barium oxide (Ba$_2$O$_3$) (R$\bar{3}$), (10$\bar{1}$1) face
functional: ML-r2SCAN+rVV10
surface energy: 0.63 J/m²

Pa$_2$PoO$_7$ (R$\bar{3}$m)
functional: ML-r2SCAN+U
remark: without LO-TO splitting
highest zone-center phonon: 687 cm⁻¹

HfSnO4 (Pca21)
functional: ML-r2SCAN+rVV10
formation energy: -2.90 eV per atom

gallium aluminum phosphide (Ga$_3$AlP$_4$) (P$\bar{4}$3m)
functional: ML-r²SCAN
mean linear thermal expansion at 300 K: 4.8 ppm/K